Surrogate-model predictions

formula  symmetry  system  functional  result
SiC  F-43m  In on C moving with a neighbouring V_C with charge 0, 3C  estimated HSE06  migration enthalpy 6.75 eV
fluorite-type CoSi2  -  Si-site Ta with an adjacent Si vacancy  estimated r2SCAN  hopping barrier for long-range diffusion 2.09 eV
Al2O3  C2/m  +2 state of Sn atom at an interstitial site, θ-phase  ML-HSE06  migration energy 1.22 eV
Au  Fm-3m  C_Au–V_Au complex, fcc  estimated r2SCAN  energy barrier for diffusion (excluding formation) 0.44 eV
rhombohedral LaAlO3  -  Sn atom at an interstitial site in charge state +4  estimated r2SCAN  long-range migration barrier 2 eV
bulk 2H-tungsten disulfide  -  migration of the vanadium interstitial, charge state +1  surrogate DFT-r2SCAN  migration barrier 1.22 eV
tetragonal ZrO2  -  interstitial Pt carrying total charge +2  estimated r2SCAN  migration barrier 2.32 eV
InGaZnO4  P2/m  interstitial P atom, q = +1, ordered crystalline  ML-estimated HSE06  migration barrier 1.15 eV
MoS2  -  0 state of interstitial O atoms, bulk 2H  estimated r2SCAN  migration energy 1.42 eV
AlN  P63mc  interstitial Mn with charge +1, wurtzite  ML-estimated r2SCAN  migration barrier 2.59 eV
HfO2  Pca21  As migration by the interstitial mechanism, polar orthorhombic, charge +1  ML-predicted HSE06  diffusion barrier 1.27 eV
La2O3  P-3m1  vacancy-mediated Nb_La (V_La partner) in the -3 charge state, hexagonal  surrogate r2SCAN  activation energy for migration 1.9 eV
Y2O3  -  N on interstitial sites carrying total charge -1, bixbyite  ML-r2SCAN  migration energy 1.45 eV
GeO2  P3121  vanadium migration by the interstitial mechanism, α-quartz, charge +1  surrogate r²SCAN  migration barrier 1.21 eV
Ge  -  P(Ge) diffusing via V(Ge) [-2], diamond-cubic  estimated r2SCAN  energy barrier for diffusion (excluding formation) 1.32 eV
cuprite Cu2O  -  interstitial Pd atom [+3]  estimated r2SCAN  activation energy for migration 0.6 eV
HfSiO4  I41/amd  mobile interstitial Ru in the 0 charge state, zircon-type  estimated r2SCAN  hopping barrier for long-range diffusion 0.99 eV
SnO2  P42/mnm  Sr migration by the interstitial mechanism, rutile, charge +2  ML-predicted HSE06  hopping barrier for long-range diffusion 0.68 eV
InP  F-43m  Pd interstitial [+1], zinc-blende  ML-r2SCAN  activation energy for migration 0.46 eV
TiO2  P42/mnm  Se substituting O and migrating via a O vacancy in the +2 charge state, rutile  ML-HSE06  diffusion barrier 1.9 eV
zinc-blende GaP  -  As_P with a neighbouring V_P in the -1 charge state  surrogate r2SCAN  energy barrier for diffusion (excluding formation) 2.76 eV
BeO  P63mc  interstitial Ge diffusion, wurtzite, charge 0  ML-estimated HSE06  hopping barrier for long-range diffusion 0.99 eV
ZnSe  F-43m  mobile interstitial Sc carrying total charge +3, zinc-blende  estimated r2SCAN  migration barrier 1.33 eV
Si3N4  -  +1 state of Sb(i), β-phase  ML-predicted HSE06  activation energy for migration 0.12 eV